Approximate values: calculated results with some random noise added.

The short answer is that the approximate DFT-HSE06 interface segregation energy E_seg with respect to bulk Si for O as an interstitial at the interface of GaP on Si(001) (1.69×10¹⁴ per cm²) is about -0.24 eV.
The entry for Ga- or In-site B at the In0.5Ga0.5P-on-GaAs(001) interface (1.56×10¹⁴ per cm²) records the approximate DFT-HSE06 interfacial segregation energy relative to bulk In0.5Ga0.5P as -0.13 eV.
What does approximate DFT-HSE06 give for the association energy for neutral defects (isolated defects minus complex) of a nearest-neighbor C_Al–H_i pair in α-aluminum(III) oxide (R-3c)? about 4.96 eV.
For the energy of segregation from the bulk for the aluminum dopant replacing silicon at film site 6, next to 5 Ti and 3 Si atoms, in sample 1 of an amorphous Ti0.33Si0.67 contact to silicon, the approximate r²SCAN (VASP, relaxed) value is -1.1 eV.
The approximate DFT-r2SCAN upper-bound migration barrier for 3D percolation for Cu_i migration in α-quartz germanium(IV) oxide (+1 charge state) is 1.22 eV.
The approximate DFT-r2SCAN prediction for the grain boundary segregation free energy of aluminum in tungsten at 400 K is -0.56 eV.
If you need the hole injection barrier for monolayer MoSi2N4 on Co(0001) (remark: this method failed a lab check: a barrier's change between two contacts, against spectra), approximate r²SCAN+rVV10 with HSE06 band edges gives 1.8 eV.
Approximate DFT-r2SCAN | Mg on Si's site next to interstitial Cu in α-quartz SiO2 (P3221) (remark: Mg_Si–Cu_i(0) can rearrange into a lower defect; Mg_Si–Cu_i can rearrange into a lower defect) | association energy for Mg_Si′ + Cu_i^• -> (Mg_Si–Cu_i)^× (isolated defects minus complex) | about 3.79 eV
Note on a vertical WTe2/MoSi2N4 heterostructure of monolayers: conduction band offset ΔE_c (positive if lower in the bottom layer) with approximate r²SCAN+rVV10 with HSE06 band edges is -0.09 eV.
The approximate DFT-r2SCAN functional places the interface segregation energy E_seg with respect to bulk Ge for Ge on (001)-oriented Si0.25Ge0.75 with P occupying Ge or Si lattice sites at the interface (0.79×10¹⁴ per cm²) (remark: the alloy is an ordered stand-in) at 0.07 eV.
Within approximate DFT-r2SCAN, the interface segregation energy E_seg with respect to bulk Si for Ga_Ge or Ga_Si at the interface between Si and the Si0.75Ge0.25(001) substrate (0.83×10¹⁴ per cm²) (remark: the alloy is an ordered stand-in) comes to -0.08 eV.
When an α2-Ti3Al(10-10)/orthorhombic Co2Si(001) junction is treated with approximate r²SCAN+rVV10, the interfacial work of separation is about 4.08 J/m².
With exchange and correlation described by approximate DFT-HSE06, the ΔE_m for migration in the (0 0 1) plane for Ca_i migration in bulk 2H-moly disulfide (+2 charge state) (remark: r2SCAN's barrier changed by -0.28 eV from the smaller supercell to the larger, so it may not be converged in the cell's size) is 1.77 eV.
